Surrogate-model predictions

* bixbyite Y2O3, complex of substitutional chlorine on the oxygen site and a hydrogen interstitial (Cl_O–H_i): surrogate HSE06 (remark: shallow levels aren't counted) transition level above valence band (+2/0) 3.21 eV
* diamond (C), complex of oxygen at a substitutional site and a sodium interstitial (O_C–Na_i): ML-HSE06 (remark: shallow levels aren't counted) transition level above valence band (+2/+1) 0.49 eV
* α-quartz SiO2 (P3221), interstitial Be next to interstitial C: surrogate HSE06 (remark: shallow levels aren't counted) transition level above valence band (+2/+1) 2.3 eV
* MgO, complex of substitutional phosphorus on the magnesium site and a vanadium interstitial: ML-predicted HSE06 (remark: shallow levels aren't counted) transition level above valence band (+2/+1) 4.19 eV
* h-BN (P63/mmc, no. 194), complex of antisite nitrogen on the boron sublattice and substitutional sulfur on the nitrogen site (N_B–S_N): ML-estimated HSE06 (remark: shallow levels aren't counted) transition level above valence band (0/-1) 4.42 eV
* beta-Si3N4, complex of substitutional yttrium on the silicon site and a missing nitrogen atom (Y_Si–v_N): ML-predicted HSE06 (remark: shallow levels aren't counted) transition level above valence band (-1/-2) 3.9 eV
* HfZrO4 (Pc, no. 7), complex of substitutional titanium on the zirconium site and substitutional yttrium on the zirconium site (Ti_Zr–Y_Zr), chemically ordered alloy: ML-HSE06 (remark: shallow levels aren't counted) transition level above valence band (+1/0) 0.59 eV
* AlN, complex of substitutional iron on the aluminum site and substitutional manganese on the aluminum site (Fe_Al–Mn_Al): ML-estimated HSE06 (remark: shallow levels aren't counted) transition level above valence band (+1/0) 1.31 eV
* monoclinic HfO2 (P21/c), Be on Hf's site next to interstitial Be: ML-HSE06 (remark: shallow levels aren't counted) transition level above valence band (0/-2) 5.05 eV
* 4H-SiC, complex of substitutional boron on the carbon site and substitutional tantalum on the carbon site (B_C–Ta_C): estimated HSE06 (remark: shallow levels aren't counted) transition level above valence band (+1/0) 0.87 eV
* ZrSiO4 (I41/amd, no. 141), complex of substitutional sodium on the silicon site and substitutional tin on the zirconium site (Na_Si–Sn_Zr): surrogate HSE06 (remark: shallow levels aren't counted) transition level above valence band (+2/+1) 0.3 eV
* antiferrodistortive SrTiO3, complex of substitutional selenium on the oxygen site and a missing titanium atom (Se_O–v_Ti): ML-estimated HSE06 (remark: shallow levels aren't counted) transition level above valence band (+2/-2) 1.53 eV
* diamond cubic Si (Fd-3m), interstitial Mn next to interstitial Mn: ML-predicted HSE06 (remark: shallow levels aren't counted) transition level above valence band (+2/+1) 0.69 eV
* hexagonal La2O3 (P-3m1, no. 164), complex of substitutional iodine on the oxygen site and substitutional sulfur on the oxygen site (I_O–S_O): estimated HSE06 (remark: shallow levels aren't counted) transition level above valence band (+5/+3) 1.37 eV
* β-Ga2O3 (C2/m), Al on Ga's site next to P on O's site: ML-estimated HSE06 (remark: shallow levels aren't counted) transition level above valence band (+1/-1) 2.65 eV
* zinc-blende BAs, complex of substitutional nitrogen on the arsenic site and substitutional sulfur on the arsenic site (N_As–S_As): ML-predicted HSE06 (remark: shallow levels aren't counted) transition level above valence band (+1/0) 1.05 eV
* GaAs, complex of substitutional fluorine on the arsenic site and antisite gallium on the arsenic sublattice (F_As–Ga_As): estimated HSE06 (remark: shallow levels aren't counted) transition level above valence band (0/-2) 1.16 eV
* GaN, complex of substitutional arsenic on the nitrogen site and substitutional sodium on the gallium site (As_N–Na_Ga): ML-estimated HSE06 (remark: shallow levels aren't counted) transition level above valence band (+2/+1) 0.74 eV